# Surrogate-model predictions (not simulated directly)

Calculations on Mg8In3Ga2 (No. 65) with ML-r2SCAN yield a bulk modulus of 45 GPa.